Estimated by a model fitted to DFT

| Crystal | Theory | Remark | Interfacial work of separation [J/m^2] |
|---|---|---|---|
| β-Mn-type Mo₃Al₂C(100) on top of aragonite-type NdBO₃(101) | estimated r2SCAN+rVV10 | this method failed a lab check: work of separation | 1.43 |
| cubic TaC(100) on top of fluorite-type NiSi₂(111) | estimated r2SCAN+rVV10 | - | 2.2 |
| WC-type ZrTe(101̄0) on top of hexagonal SrPd₅(101̄0) | estimated r2SCAN+rVV10 | - | 1.74 |
| tetragonal Ti₅Se₄(110) on top of AlB2-type YbSi₂(112̄0) | estimated r2SCAN+rVV10 | - | 1.2 |
| fcc Al(110) on top of rhombohedral RbTmS₂(101̄4) | estimated r2SCAN+rVV10 | this method failed a lab check: work of separation | 0.79 |
| tetragonal FePd(001) on top of orthorhombic PtSi(011) | estimated r2SCAN+rVV10 | - | 3.3 |
| Pm-3n Nb3Pt(111) on P63/mmc Ti(0001) | estimated r2SCAN+rVV10 | - | 4.52 |
| B2 TiTc(110) on top of cubic ScPt(110) | estimated r2SCAN+rVV10 | - | 3.38 |
| A-type Nd₂O₃(0001) on top of tetragonal Sr₄As₂O(001) | estimated r2SCAN+rVV10 | - | 0.69 |
| rock-salt TbTe(100) on top of γ′-Cu₃Al(021) | estimated r2SCAN+rVV10 | - | 1.54 |
| cubic LaCd(111) on top of cubic Ca(110) | estimated r2SCAN+rVV10 | - | 1.42 |
| Y(0001) on Ta2O5(110) (B-type pentoxide structure) | estimated r2SCAN+rVV10 | this method failed a lab check: a work of adhesion's change between two substrates | 2.63 |
| cubic Cu₃Au(100) on top of cubic YZn(110) | estimated r2SCAN+rVV10 | - | 3.05 |
| hexagonal Pt₂Si₃(101̄0) on top of hexagonal Ti(101̄1) | estimated r2SCAN+rVV10 | - | 3.98 |
| tetragonal TaO₂(100) on top of orthorhombic PtGe(011) | estimated r2SCAN+rVV10 | - | 0.75 |
| rhombohedral Cs₂O(101̄4) on top of PbFCl-type BaHBr(001) | estimated r2SCAN+rVV10 | - | 0.24 |
| orthorhombic Pt₂Ge₃(100) on top of hexagonal LaBr₃(101̄0) | estimated r2SCAN+rVV10 | this method failed a lab check: work of separation | 0.47 |
| Fm-3m Cu(110) on Fd-3m LaRh2(110) | estimated r2SCAN+rVV10 | - | 3.18 |
| hexagonal PrBr₃(112̄0) on top of tetragonal Sr₄As₂O(101) | estimated r2SCAN+rVV10 | - | 0.51 |
| P-3m1 PtTe2(0001) on Fm-3m SrF2(110) | estimated r2SCAN+rVV10 | this method failed a lab check: work of separation | 0.25 |
| Cmcm YSi(010) on P42/nmc Nb4O5(201) | estimated r2SCAN+rVV10 | - | 1.73 |
| Ibam Na3AgO2(110) on Fm-3m CsF(100) | estimated r2SCAN+rVV10 | - | 0.54 |
| rock-salt ThP(100) on top of defect chalcopyrite ZnAl₂Te₄(100) | estimated r2SCAN+rVV10 | this method failed a lab check: work of separation | 0.66 |
| P63/mmc Ti(10-11) on Pnma Ru2Si(100) | estimated r2SCAN+rVV10 | - | 6.13 |